CuNiSe2 (P-1, No. 2) was studied in ML-r2SCAN meta-GGA, where its √⟨v_F²⟩ equals 3.4 ×10⁵ m/s.

Ba4SrTi2 (Ima2, No. 46) was studied in ML-r2SCAN meta-GGA, where its √⟨v_F²⟩ equals 1.6 ×10⁵ m/s.

Within ML-r2SCAN meta-GGA, TiPd2Au2 (C2/m, No. 12) is found to have a √⟨v_F²⟩ of 3.9 ×10⁵ m/s.

Sc2Ca3TaN6 (C2/m, No. 12) was studied in ML-r2SCAN meta-GGA, where its √⟨v_F²⟩ equals 2.8 ×10⁵ m/s.

Within ML-r2SCAN meta-GGA, Au3Sn2Sb (C2/c) is found to have a √⟨v_F²⟩ of 6.8 ×10⁵ m/s.

Within ML-r2SCAN meta-GGA, Ta5GaB2 (I4/mcm, No. 140) is found to have a √⟨v_F²⟩ of 3.8 ×10⁵ m/s.

YVGe3 (P6_3/mmc, No. 194) was studied in ML-r2SCAN meta-GGA, where its √⟨v_F²⟩ equals 2.5 ×10⁵ m/s.

Within ML-r2SCAN meta-GGA, ScHfC (C2/m, No. 12) is found to have a √⟨v_F²⟩ of 3.2 ×10⁵ m/s.

CaAgInBi2 (I-4m2, No. 119) was studied in ML-r2SCAN+rVV10, where its √⟨v_F²⟩ equals 5.5 ×10⁵ m/s.

WRuGaB (P-3m1, No. 164) was studied in ML-r2SCAN meta-GGA, where its √⟨v_F²⟩ equals 4.8 ×10⁵ m/s.

Within ML-r2SCAN meta-GGA, La4Ir3Au (Pmm2, No. 25) is found to have a √⟨v_F²⟩ of 5.4 ×10⁵ m/s.

Within ML-r2SCAN+rVV10, Ca3HgB4C8 (P4/mbm) is found to have a √⟨v_F²⟩ of 5.4 ×10⁵ m/s.

Within ML-r2SCAN meta-GGA, TiSi2K (I-4m2, No. 119) is found to have a √⟨v_F²⟩ of 3.4 ×10⁵ m/s.

TiMoRh6 (P-6m2, No. 187) was studied in ML-r2SCAN meta-GGA, where its √⟨v_F²⟩ equals 4.7 ×10⁵ m/s.

Ba2PtPdAl4 (Amm2, No. 38) was studied in ML-r2SCAN meta-GGA, where its √⟨v_F²⟩ equals 5.0 ×10⁵ m/s.

Fe6Co16Ni15IrAu6 (C2/m, No. 12) was studied in ML-r2SCAN meta-GGA, where its √⟨v_F²⟩ equals 4.3 ×10⁵ m/s.

CuNi3MoAu2N9 (P-3m1, No. 164) was studied in ML-r2SCAN meta-GGA, where its √⟨v_F²⟩ equals 3.3 ×10⁵ m/s.

Sc2PdAu (P2_1/m, No. 11) was studied in ML-r2SCAN meta-GGA, where its √⟨v_F²⟩ equals 4.0 ×10⁵ m/s.

Within ML-r2SCAN+rVV10, Ni2PuSe6 (C2/m, No. 12) is found to have a √⟨v_F²⟩ of 2.8 ×10⁵ m/s.

Within ML-r2SCAN meta-GGA, La6V11Ni5Pt2 (P3m1) is found to have a √⟨v_F²⟩ of 1.7 ×10⁵ m/s.

Within ML-r2SCAN meta-GGA, CaIrYGa2 (P4/nmm, No. 129) is found to have a √⟨v_F²⟩ of 4.8 ×10⁵ m/s.

Ge7Mo5 (C2/m, No. 12) was studied in ML-r2SCAN meta-GGA, where its √⟨v_F²⟩ equals 3.0 ×10⁵ m/s.

Within ML-r2SCAN meta-GGA, Hf4FeC3P2 (P2_1/m, No. 11) is found to have a √⟨v_F²⟩ of 3.3 ×10⁵ m/s.

HfSb2Bi (I-4) was studied in ML-r2SCAN meta-GGA, where its √⟨v_F²⟩ equals 5.6 ×10⁵ m/s.